However they are worded, all statements below give machine-learned estimates of the named method's results, not calculations or measurements. Some random noise has been added.

Note that the surrogate r2SCAN+rVV10 work of separation for an interface holding a sheet density of 1.4e15 Si atoms per cm² between Rh(111) and corundum-type In2O3(0001) (remark: this method failed a lab check: a work of adhesion's change between two substrates) is about 1.8 J/m².
Question: For the dopant-decorated vacancy Te3V in Si-I with one Hf atom in an interstitial position attached (remark: all defects neutral), what is the incremental interstitial binding energy in surrogate HSE06 hybrid DFT? Answer: 1.3 eV.
Property: solute segregation energy (energy with the dopant at its preferred interface site less that with it in the semiconductor); system: Sc at an interstitial site at the interface between Ga (α-gallium) and Si(111) (remark: an idealized interface); surrogate r2SCAN meta-GGA value: -2.5 eV.
The surrogate r2SCAN meta-GGA data give the interfacial segregation energy for an interface between RhGe and Ge(001) containing the N_i defect (remark: an idealized interface) as -2.1 eV.
For a layer of Pd(111) on a substrate of MoC(10-10) with 8.6 Cl atoms per square nanometre sandwiched between them (remark: not checked against measurements), surrogate r2SCAN meta-GGA gives the separation energy per unit area (after relaxation, impurity kept on the side that minimizes the energy) as about 0.5 J/m².
Evaluating the binding energy of the complex for neutral defects (positive if bound) for the F–Al complex (F$_{i}$–Al$_{Zr}$) in ordered Hf$_{0.5}$Zr$_{0.5}$O$_2$ (No. 7, chemically ordered alloy) with surrogate HSE06 hybrid DFT gives 1.33 eV.
Next is a vanadium-on-Ga substitution neighboring a Si-on-As substitution in gallium arsenide GaAs, where surrogate HSE06 hybrid DFT puts the binding energy (positive if they attract) (between neutral defects) at 1.1 eV.
In the surrogate r2SCAN+rVV10 description of an overlayer of Sn(100) on Mo2N(100) with Mg at 0.20 monolayer coverage at the buried interface (remark: this method has passed no lab check, and failed one on pairs that react), the relaxed interfacial work of separation is 2.25 J/m².
If surrogate r2SCAN meta-GGA is used for the TiN(001)/polar orthorhombic hafnia-type ZrO2(100) junction incorporating 13.2 atoms/nm² of H (remark: not checked against measurements), the resulting separation energy per unit area (after relaxation, impurity kept on the side that minimizes the energy) is about 0.0 J/m².
In this work, the E_b (neutral defects, positive if bound) for a complex of Na at the Ga position and Pd at the Ga position in beta-gallium oxide at the surrogate HSE06 hybrid DFT level is 1.7 eV.
